Estimates, from a fitted model

For each compound: ML-estimated bulk modulus [GPa]; ML-estimated Young's modulus [GPa]; ML-estimated thermal conductivity [W/(m K)]; ML-estimated Hill shear modulus [GPa]
Mg2BeGa4H18 = 15 24.8 2.8 9.9
EuRuGe3 = 80 109 10 42.6
ZrCoP = 190 291 10 115
Tb2Zr2O7 = 170 231 2.0 91
PrTi4P12 (No. 204) = 120 196 4.7 80
ScNbSn2Ir2 (No. 31) = 160 182 3.3 70
CsCrSi2O6 = 90 132 2.9 53
NaSc12Os4 = 80 95 5.2 36.4
CsAg2 (P63/mmc) = 19 22.0 19 8.3
MoBrO = 36 64 6.8 25.8
Co2AlC (No. 194) = 200 235 28 92
YCr2 = 90 83 5.6 32.2
Al0.98Fe0.02BO3 (No. 167) = 210 345 21 136
LaCo4P12 = 150 271 9 114
Zr2GeCoO7 = 170 205 3.0 77
TmLi0.97K0.03O2 = 110 151 4.3 60
Cr2SiSe4 (No. 70) = 42 64 1.6 25.7
CsGaSiS4 = 20 29.6 1.2 11.8
Ho3Pt4 (No. 148) = 140 123 12 44.3
ZnSe0.973S0.027 = 64 76 9 28.8
Mg0.79Mn0.21Cr2O4 = 200 197 7.9 77
GaOs2C = 270 271 23 107
NiGeO3 = 200 249 10 95
Mn5Yb = 80 125 3.6 52
K2Eu2Zn3Fe8As10 = 49 77 2.0 30.8
CuCeO3 = 130 150 4.0 57
K2TeI2O6 = 26 35.0 1.0 13.7
Cu2SiO4 = 100 143 5.4 54
ZrRh2 = 210 235 13 84
SmBiO3 = 80 105 1.3 41.1
CeGe2Rh2 = 120 166 14 62
CaCr2H4O9 = 41 48.3 2.2 18.6